At the ML-r²SCAN level, the (221) surface of TiTaAl2 [Fm-3m] shows a surface energy of 1.86 J/m2.
According to ML-r²SCAN, Zr5SnBiMo [I4/mmm] has a formation energy of -0.36 eV/atom.
At the ML-r²SCAN level, Te in Pt at 800 K shows a free energy of segregation to grain boundaries of -0.72 eV.
According to ML-r²SCAN, amorphous As8Si7Se85 (remark: a learned potential made the glass) has a static dielectric constant of 8.0.
According to ML-HSE06+SOC, the In<sub>0.75</sub>Al<sub>0.25</sub>As<sub>0.1875</sub>P<sub>0.8125</sub>–InP heterointerface, (110) orientation, at the in-plane lattice constant of GaAs<sub>0.625</sub>Sb<sub>0.375</sub> (remark: this method failed a lab check) has a hole barrier from the first layer into the second of -0.07 eV.
According to ML-r2SCAN+rVV10, amorphous C<sub>47</sub>Mg<sub>46</sub>Sr<sub>7</sub> (mass density 2.527 g cm⁻³) (remark: a learned potential made the glass) has a Young's modulus of 100 GPa.
At the ML-r²SCAN level, a V<sub>2</sub>Ir<sub>3</sub>(0001) slab [R-3m] shows an adsorption energy of NH3 by r2SCAN of -0.92 eV.
At the ML-r²SCAN level, YHfTiC [Immm] shows a shear modulus of 63 GPa.
According to ML-r²SCAN, La<sub>2</sub>Nb<sub>2</sub>SnMo<sub>2</sub>Cl<sub>2</sub>O<sub>13</sub> [C2/m] has a shear modulus of 52 GPa.
According to ML-r²SCAN, Sr<sub>2</sub>AgIn [P4/mmm] has a bulk modulus of 30.1 GPa.
At the ML model of a learned potential level, amorphous Si<sub>0.72</sub>Y<sub>0.17</sub>Sc<sub>0.11</sub>O<sub>1.22</sub>N<sub>0.43</sub> shows a density of 3.15 g/cm³.
At the ML-r2SCAN+rVV10 with HSE06 band edges level, Zn on Li's site in CsLi2SbS4 [I-42m] (remark: further charges may be stable) shows a transition level above valence band (+1/0) of 2.60 eV.
According to an ML model of the study of adsorption in HSE06 (starting from r2SCAN's structures), a SH<sub>2</sub>(100) slab [Cmcm] has an adsorption energy of F by HSE06 of 1.43 eV.
At the ML-r2SCAN+rVV10 level, amorphous Bi<sub>55</sub>Sb<sub>20</sub>Se<sub>20</sub>S<sub>5</sub> (remark: a learned potential made the glass) shows a formation energy of -0.09 eV/atom.
According to ML-r2SCAN+rVV10, fluorite-structured CaF<sub>2</sub>(110) covered by Ir(111) (remark: this method failed a lab check) has a work of separation of 0.56 J/m².
At the ML-r2SCAN+rVV10 level, Al<sub>3</sub>WTe<sub>8</sub> [C2/m] shows a formation energy of -0.26 eV/atom.